TiZrGe (I4/mmm), (001)-oriented surface by ML-DFT (r2SCAN) → surface energy 1.64 J m-2
ZrSi (Cmcm), (132)-oriented surface by ML-DFT (r2SCAN) → WF 3.82 eV
Ca5V3O13 (P-1) by ML-r2SCAN+U+rVV10 → bulk modulus B$_{0}$ 76 GPa
Ta$_{2}$O$_{5}$–La$_{2}$O$_{3}$ glass (85 mol% Ta$_{2}$O$_{5}$, 15 mol% La$_{2}$O$_{3}$) by ML-r2SCAN+rVV10 (remark: a learned potential made the glass) → dens. 7.44 g cm⁻³
MgSe$_{1-x}$Te$_{x}$ (x = 0.75)–Zn$_{x}$Mg$_{1-x}$Te (x = 0.3125) heterointerface, coherently strained to (001)-oriented MgS$_{0.125}$Te$_{0.875}$ by ML-HSE06+SOC (remark: this method failed a lab check) → valence band discontinuity ΔE$_{v}$ (positive if higher in MgSe$_{0.25}$Te$_{0.75}$) -0.31 eV
WO$_{3}$–Bi$_{2}$O$_{3}$–B$_{2}$O$_{3}$ glass (60.1 mol% WO$_{3}$, 20.3 mol% Bi$_{2}$O$_{3}$, 19.6 mol% B$_{2}$O$_{3}$) by ML-r2SCAN+rVV10 (remark: a learned potential made the glass) → dens. 5.98 g cm⁻³
Si$_{3}$B$_{22}$C$_{3}$N (I4$_{1}$/amd), interstitial Y by an ML model of the study of a defect (r2SCAN, against HSE06's band edges) (remark: further charges may be stable) → mid-gap defect formation energy in the most favourable chemical-potential limit 6.52 eV
K$_{2}$AgTaTe$_{4}$ (Fddd), neutral Ag-site vacancy, Ag-rich limit by ML-r2SCAN+rVV10 → formation energy E$_{f}$ 1.10 eV
TaNi2TeSe (Pnma) by ML-r2SCAN+D4 → formation energy from the elements -0.45 eV/atom
ordered Ga$_{0.5}$Al$_{0.5}$Bi (R3m), (10$\bar{1}$1)-oriented surface by ML-r2SCAN+rVV10 → surface energy 0.65 J m-2
Si$_{0.61}$Ta$_{0.39}$O$_{1.26}$N$_{0.62}$ glass by ML-DFT (r2SCAN) (remark: a learned potential made the glass) → energy of formation per atom -2.20 eV/atom
amorphous Sb33Ge22S45 by ML-DFT (r2SCAN) (remark: a learned potential made the glass) → dielectric constant κ (static) 19.9